rhombohedral SnAsP3 (R3m), P diffusing interstitially, path: the easiest
functional: ML-r2SCAN+rVV10 on a learned potential's paths
migration barrier: 0.58 eV

cubic ZnMnSb (F-43m), Mn vacancy migration, path: the easiest
functional: ML-r2SCAN on a learned potential's paths
migration barrier: 0.92 eV

Mo2N (P-31m), Mo migration by the vacancy mechanism, path: the easiest
functional: ML-r2SCAN on a learned potential's paths
migration barrier: 2.32 eV

monoclinic TaTiPbRbS6 (P2_1/m), Pb diffusing interstitially, ion charge: 1, path: the easiest
functional: ML-HSE06 on a learned potential's paths
migration barrier: 0.56 eV

orthorhombic NiMnZr (Imma), Zr vacancy migration, path: the easiest
functional: ML-r2SCAN on a learned potential's paths
migration barrier: 1.09 eV

monoclinic AgOsSn2 (P2_1/m), Sn vacancy migration, path: the easiest
functional: ML-r2SCAN on a learned potential's paths
migration barrier: 1.06 eV

rhombohedral Bi4Ag2Se7 (R-3m), Bi diffusing interstitially, path: the easiest
functional: ML-r2SCAN+rVV10 on a learned potential's paths
migration barrier: 0.93 eV

hexagonal Mg3P2O8 (P-6m2), Mg vacancy migration, ion charge: 2, path: the easiest
functional: ML-HSE06 on a learned potential's paths
migration barrier: 1.15 eV

In2AlAsP2 (P21), In migration by the interstitial mechanism, charge: 3, path: the easiest
functional: ML-r2SCAN on a learned potential's paths
migration barrier: 0.75 eV

trigonal TaSnInO6 (P321), Sn vacancy migration, ion charge: 2, path: the easiest
functional: ML-r2SCAN+U on a learned potential's paths
migration barrier: 2.67 eV

orthorhombic HgAg2GeS4 (Pmn2_1), Ag vacancy migration, ion charge: 1, path: the easiest
functional: ML-HSE06 on a learned potential's paths
migration barrier: 0.52 eV

Be4BC2 (R-3m), B migration by the vacancy mechanism, charge: 3, path: the easiest
functional: ML-HSE06 on a learned potential's paths
migration barrier: 2.27 eV